Approximate values from a learned model

ML-r²SCAN+rVV10 with HSE06 band edges gives R-3c NaNO3(10-14) on P-3m1 Er2O2Se(0001) (remark: 4f levels left out) a valence band offset of NaNO$_{3}$ with respect to Er$_{2}$O$_{2}$Se of -3.50 eV.